Approximate values: calculated results with some random noise added.

Property: binding energy (energy released on pairing) for Zr_Si (q = 0) + Cu_i (q = +1) ⇌ (Zr_Si–Cu_i) (q = +1); system: Zr on Si's site next to interstitial Cu in α-quartz SiO2 (P3221); approximate DFT-r2SCAN value: 0.05 eV.
When P substituting for As at the In0.25Ga0.75As/GaAs(001) heterointerface (1.56 x 10^14 cm^-2) is treated with approximate DFT-r2SCAN, the energy at the As site in bulk In0.25Ga0.75As relative to the main interface site is 0.0 eV.
The predicted three-dimensional migration energy for palladium interstitial migration in AlAs (neutral) (remark: The lowest form's or the saddle's largest moves, in the smaller cell and then in HSE06, add up to over 0.8 Å, so HSE06's value is less sure), using approximate DFT-HSE06, is about 0.3 eV.
Approximate DFT-HSE06 predicts the binding energy (energy released on pairing) for neutral defects for Ag on Zn's site next to a vacancy of O in wurtzite ZnO (P63mc) to be 1.71 eV.
With exchange and correlation described by approximate DFT-HSE06, the donor level (0/+) above Ev for a substitutional magnesium impurity at the scandium site complexed with a substitutional magnesium impurity at the scandium site in cubic Sc2O3 (Ia-3) (remark: the host may rearrange around Mg_Sc–Mg_Sc(+1)) is 0.7 eV.
If approximate HSE06+SOC is used for the Ga0.3125In0.6875As/Al0.3125In0.6875P heterojunction on InP(001), the resulting valence band lineup (In0.6875Ga0.3125As measured from In0.6875Al0.3125P) is about 0.4 eV.
Modelling B in place of Ga or In at the interface of In0.5Ga0.5As on InP(001) (1.43×10¹⁴ per cm²) with approximate DFT-r2SCAN, one finds that the site energy for In-site substitution in the third atomic plane of InP (referenced to the main interfacial site) is 0.02 eV.
For O as an interstitial at the interface of Ge on Si(111) (1.95×10¹⁴ per cm²), we find the approximate DFT-r2SCAN shift in the band lineup of Ge with respect to Si to be about 0.0 eV.
If approximate DFT-r2SCAN is used for a substitutional germanium impurity at the zirconium site complexed with a substitutional silicon impurity at the zirconium site in m-ZrO2, the resulting metastable acceptor level (−/0) above Ev is about 3.83 eV.
With approximate DFT-HSE06, the binding energy (energy released on pairing) for N_O (q = -1) + Sr_Zr (q = -2) ⇌ (N_O–Sr_Zr) (q = -3) for a substitutional nitrogen impurity at the oxygen site complexed with a substitutional strontium impurity at the zirconium site in baddeleyite (ZrO2) is -0.62 eV.
Going by approximate r2SCAN with hybrid band edges, the electron barrier height for amorphous Ga0.6Er0.4O1.09N0.27 on 4H-SiC (remark: a learned potential made the glass; this method failed a lab check: barrier for electrons; 4f levels left out) should be about -0.86 eV.
For a system consisting of V_Ir-mediated Ru_Ir diffusion in Ir, the approximate DFT-r2SCAN diffusional activation energy is 3.90 eV.
As for antisite arsenic on the gallium sublattice complexed with a substitutional beryllium impurity at the gallium site in GaAs, the binding energy (energy released on pairing) for As_Ga (q = +1) + Be_Ga (q = -1) ⇌ (As_Ga–Be_Ga) (q = 0) with approximate DFT-r2SCAN comes out at about 0.74 eV.
At the approximate r2SCAN (Ansatz, relaxing) level, the energy of segregation per defect for the Cl-segregated Σ5(310) boundary in W (interstitial position 3) is -3.61 eV.
Approximate DFT-HSE06 predicts the binding energy (energy released on pairing) for neutral defects for a substitutional aluminum impurity at the magnesium site complexed with a vacancy on the magnesium sublattice in MgO to be about 6.70 eV.
Method: approximate DFT-HSE06; property: triple acceptor level (3−/2−) above Ev; structure: a carbon–silicon divacancy in 4H-SiC; value: 3.16 eV.
If approximate DFT-r2SCAN is used for the B-for-Al or B-for-Ga substitution at the heterointerface of Al0.25Ga0.75N on (0001)-oriented GaN (2.85 x 10^14 cm^-2), the resulting change in the band discontinuities ΔEv and ΔEc (Al0.25Ga0.75N minus GaN) is -0.01 eV.
